Within ML-r2SCAN meta-GGA, La2CuSn [No. 11] is found to have a plasma energy ħω_p of 1.95 eV.
Within ML-r2SCAN meta-GGA, Ca2Ag3In4Sn [No. 115] is found to have a plasma energy ħω_p of 4.89 eV.
Ba24Mn2Si6RhAu3 [No. 166] was studied in ML-r2SCAN meta-GGA, where its plasma energy ħω_p equals 1.13 eV.
Within ML-r2SCAN meta-GGA, Sr3PtHg3 [No. 12] is found to have a plasma energy ħω_p of 2.90 eV.
Within ML-r2SCAN meta-GGA, Zr3Be4B6OsW5 [No. 47] is found to have a plasma energy ħω_p of 3.40 eV.
Cr5Rh6Zn [No. 71] was studied in ML-r2SCAN meta-GGA, where its plasma energy ħω_p equals 2.93 eV.
Mg5GaS8 [F-43m] was studied in ML-r2SCAN, from the Fermi surface, where its mean free-carrier plasma frequency ωpl equals 1.59 eV.
Within ML-r2SCAN meta-GGA, In5Sc5Bi [No. 187] is found to have a plasma energy ħω_p of 2.44 eV.